Estimates, from a fitted model

Each compound, then its ML-estimated refractive index
SrBrCl: 1.8
Cs₂CaC₂O₆: 1.6
BiCu₂ZnCsF₁₀: 1.6
BH₄ClO₄: 1.5
NiCs₂Br₄: 1.7
Cd2Hg3S5: 2.6
Sr3Sb6S2O22: 1.8
LiClO₃: 1.6
CdK₃LiCl₆: 1.6
Ca₄EuB₁.₈Y₁.₂O₁₀: 1.8
Sn₀.₉₉₇Te₀.₂Se₀.₈: 4.4
BaTaPO2: 3.1
Y5Bi3O12: 2.1
H₈PdBr₆N₂: 2.0
RbAl(WO4)2: 1.7
CdClF: 1.8
SrEuAlO4: 2.0
Cs₃BrO: 1.8
MnHS₂: 2.6
NiAuF₅: 1.6
V₀.₀₆Bi₁.₉₄OF₄: 1.9
Sn₂NaAs₃O₁₂: 1.7
NH₄CdBr₃: 1.8
PbTaTm₃K₄O₁₁: 1.9
TaAlNaO₄: 1.8
MgSr₂TeO₆: 1.8
Zn3Al2(SiO4)3: 1.8
CoBr₃: 2.4
Co₂K₂S₃O₁₂: 1.6
NiNaCl₃ (space group P6₃/mmc, no. 194): 1.7
TiNaK₂I₆: 1.9
Ca₀.₃₅Sr₀.₃₃Ba₀.₃₂F₀.₄I₁.₆: 1.9